monoclinic Cs6Ba4UPaS12 [Cm, monoclinic] by ML-r²SCAN+rVV10 -> energy of cohesion 4.5 eV atom⁻¹
S3Rh4Ir [C2/m] by ML-DFT (r2SCAN) -> energy of cohesion 5.1 eV atom⁻¹
Nb6Ni3GeN2 [C2] by ML-DFT (r2SCAN) -> energy of cohesion 6.2 eV atom⁻¹
tetragonal Ca2Cu3AuAl4 [P-4m2, tetragonal] by ML-DFT (r2SCAN) -> energy of cohesion 3.7 eV atom⁻¹
tetragonal Sr2SnAuN [P4/mmm, tetragonal] by ML-DFT (r2SCAN) -> energy of cohesion 3.7 eV atom⁻¹
orthorhombic GaCu [Imma, orthorhombic] by ML-DFT (r2SCAN) -> energy of cohesion 3.4 eV atom⁻¹
monoclinic indium oxide fluoride [C2/m, monoclinic] by ML-r²SCAN+rVV10 -> energy of cohesion 4.4 eV atom⁻¹
Ca2TaAlW2 [I4/mmm] by ML-DFT (r2SCAN) -> energy of cohesion 5.2 eV atom⁻¹
orthorhombic SrLa6ScIrRh [Cmmm, orthorhombic] by ML-DFT (r2SCAN) -> energy of cohesion 4.6 eV atom⁻¹
hexagonal Zr3Nb5 [P-62m, hexagonal] by ML-DFT (r2SCAN) -> energy of cohesion 6.1 eV atom⁻¹
Ti6RhZn [Pm-3] by ML-DFT (r2SCAN) -> energy of cohesion 4.7 eV atom⁻¹
triclinic Rb2Li4Sb3Se9 [P1, triclinic] by ML-r²SCAN+rVV10 -> energy of cohesion 3.1 eV atom⁻¹
orthorhombic Zn3NI3 [Pmm2, orthorhombic] by ML-r²SCAN+rVV10 -> energy of cohesion 2.5 eV atom⁻¹
tetragonal Ti2Te3 [I4/m, tetragonal] by ML-DFT (r2SCAN) -> energy of cohesion 4.1 eV atom⁻¹
orthorhombic Ti6RhPd5 [Immm, orthorhombic] by ML-DFT (r2SCAN) -> energy of cohesion 5.1 eV atom⁻¹
monoclinic NaCsCaMgF6 [Pc, monoclinic] by ML-DFT (r2SCAN) -> energy of cohesion 4.7 eV atom⁻¹
triclinic MgAl3GeN5 [P-1, triclinic] by ML-DFT (r2SCAN) -> energy of cohesion 5.2 eV atom⁻¹
orthorhombic Nb4Mo3Mn [Pmmm, orthorhombic] by ML-DFT (r2SCAN) -> energy of cohesion 5.8 eV atom⁻¹
hexagonal HfPtSn [P63/mmc, hexagonal] by ML-DFT (r2SCAN) -> energy of cohesion 5.8 eV atom⁻¹
cubic Ba2Cu3Sn [Fm-3m, cubic] by ML-DFT (r2SCAN) -> energy of cohesion 3.3 eV atom⁻¹
monoclinic Zn6ScZr5N12 [P2/c, monoclinic] by ML-DFT (r2SCAN) -> energy of cohesion 5.2 eV atom⁻¹
hexagonal Nb3SeS3 [P63/m, hexagonal] by ML-r²SCAN+rVV10 -> energy of cohesion 5.8 eV atom⁻¹
tetragonal La3Al13Ga2Ni3Au3 [P4/nmm, tetragonal] by ML-DFT (r2SCAN) -> energy of cohesion 4.3 eV atom⁻¹
Ti3(CO2)4 [P63/mmc] by ML-DFT (r2SCAN) -> energy of cohesion 6.3 eV atom⁻¹